Estimated by a model fitted to DFT

GeO2 (P42/mnm), Cr migration by the interstitial mechanism, rutile, charge +2 by estimated r²SCAN => migration barrier 0.95 eV
gallium arsenide, substitutional B on the Ga site complexed with substitutional Nb on the Ga site (B_Ga–Nb_Ga) by ML-predicted HSE => Eb (> 0 is attractive) for (B_Ga-Nb_Ga)^{2+} formed from B_Ga^{0} + Nb_Ga^{2+} -0.05 eV